Estimated by a model fitted to DFT

Within ML-r2SCAN+rVV10, AlB2-type YSi<sub>2</sub>(11-20) grown on monoclinic Ir<sub>4</sub>Si<sub>5</sub>(001) is found to have a work of separation of 2.32 J/m². Pm-3m FeRh(100) on R-3m KNdTe2(0001) was studied in ML-r2SCAN+rVV10 (remark: this method failed a lab check: work of separation), where its work of separation equals 0.56 J/m². cubic TbHg(110) grown on orthorhombic Ca<sub>2</sub>Ge(011) was studied in ML-r2SCAN+rVV10 (remark: this method failed a lab check: work of separation), where its work of separation equals 1.46 J/m². tetragonal Fe<sub>2</sub>B(101) grown on SiO<sub>2</sub>(001) (P4<sub>1</sub>2<sub>1</sub>2) was studied in ML-r2SCAN+rVV10 (remark: this method failed a lab check: work of separation), where its work of separation equals 1.84 J/m². Within ML-r2SCAN+rVV10, orthorhombic Nb<sub>5</sub>B<sub>6</sub>(010) grown on tetragonal Fe<sub>2</sub>B(001) is found to have a work of separation of 4.58 J/m². Within ML-r2SCAN+rVV10, CsCl-type TbZn(110) grown on cubic Ti<sub>2</sub>C(110) is found to have a work of separation of 3.31 J/m². Within ML-r2SCAN+rVV10, hexagonal Ti<sub>5</sub>Si<sub>3</sub>(0001) grown on cubic Nb<sub>3</sub>Sn(111) is found to have a work of separation of 4.2 J/m². hexagonal Ti(0001) grown on cubic PbTiO<sub>3</sub>(100) was studied in ML-r2SCAN+rVV10 (remark: this method failed a lab check: work of separation), where its work of separation equals 3.52 J/m².